Machine-learning estimates, not calculations

* m-HfO2, S on the O site beside an I_O substitution: ML-estimated HSE06 stabilization energy of the pair in I_O(+1) + S_O(0) → I_O–S_O(+1) 0.65 eV